{"compound": "cobalt disilicide (110) contact to ML bismuth selenide", "method": "ML-r²SCAN+rVV10 with HSE06 band edges", "remark": "this method failed a lab check", "Schottky barrier Φn [eV]": -0.61}
{"compound": "RuSe₆I₃", "space_group": "R3̄c", "method": "ML-rev-vdW-DF2", "predicted band gap Eg [eV]": 0.00}
{"compound": "Hf₂ZrS", "space_group": "Cmcm", "method": "ML-r2SCAN", "plasma frequency [eV]": 3.10}
{"compound": "monolayer arsenene on Mo(100)", "method": "ML-r²SCAN+rVV10 with HSE06 band edges", "remark": "this method failed a lab check", "Schottky barrier Φn [eV]": 1.12}
{"compound": "IrPS", "space_group": "P213", "system": "N on S's site, in the growth that favours it most", "method": "ML-r²SCAN with HSE06 band edges", "remark": "further charges may be stable", "formation energy with the Fermi level at midgap [eV]": 2.26}
{"compound": "SrAg2Au", "space_group": "I4/mmm", "method": "ML-r2SCAN", "bulk elastic modulus [GPa]": 57}
{"compound": "NaLa(CN2)2", "space_group": "R-3m", "system": "at 300 K", "method": "ML-r2SCAN", "lattice thermal conductivity without isotope scattering [W m⁻¹ K⁻¹]": 2.82}
{"compound": "Mn12Zn5", "space_group": "C2/m", "method": "ML-r2SCAN", "ΔEf [eV atom⁻¹]": -0.03}